Machine-learning estimates for known or invented materials (not calculations)

| Formula | Symmetry | Case | Functional | Remark | Result |
|---|---|---|---|---|---|
| Pt | Fm3̄m, No. 225 | dilute Hf dopant | ML-r2SCAN meta-GGA | - | solution energy relative to the elemental solute -4.50 eV |
| amorphous Ta-Al-Ca-O (cation ratio Ta:Al:Ca = 55:26:19) | - | - | an ML model of a learned potential | - | dens. 5.86 g cm⁻³ |
| amorphous W-Ge-As (21 at.% Ge and 10 at.% As, balance W) | - | - | ML-r2SCAN with HSE06's shift | a learned potential made the glass; this method failed a lab check | estimated Tauc gap 2.64 eV |
| Nb₃Ti deposited on amorphous HfO₂, with 7 O/nm² at the interface | - | - | ML-r2SCAN meta-GGA | a learned potential made the glass; this method failed a lab check | effective work function (EWF) 3.92 eV |
| Pr₂O₃ | P2₁2₁2₁, No. 19 | - | ML-r2SCAN meta-GGA | - | incompressibility 120 GPa |
| NaAu(TeO4)2 | C2/m | at 300 K | ML-r2SCAN meta-GGA | - | phonon thermal conductivity of the isotopically pure crystal 5.1 W m⁻¹ K⁻¹ |
| Ti₄GaReO₁₀ | I4₁md, No. 109 | - | ML-r2SCAN+U | - | estimated bandgap 0.59 eV |
| YGa6 on β-Ga2O3(010) | - | - | ML-r2SCAN meta-GGA | - | interfacial energy 0.26 J/m2 |